Estimates for ideal, clean interfaces

tetragonal CuAlS2(101) covered by orthorhombic LaScO3(001) was studied in ML-estimated r2SCAN+rVV10, where its work of separation equals 1.79 J m-2.